Surrogate-model predictions

Q: What does surrogate HSE give for the I–Zr complex (I_C–Zr_Si) in 4H-SiC (P6₃mc) (remark: shallow levels aren't counted)?
A: The transition level above valence band (0/-1) is 2.85 eV.

Q: What does surrogate HSE give for In on Hf's site next to S on O's site in HfO2 (Pca21) (remark: shallow levels aren't counted)?
A: The transition level above valence band (+5/+3) is 1.13 eV.

Q: What does surrogate HSE give for the C–K complex (C_N–Kᵢ) in wurtzite GaN (remark: shallow levels aren't counted)?
A: The transition level above valence band (+1/0) is 0.38 eV.

Task: estimate the estimated HSE result for F on O's site next to interstitial Fe in β-Ga2O3 (C2/m) (remark: shallow levels aren't counted).
Answer: transition level above valence band (+2/+1) 3.19 eV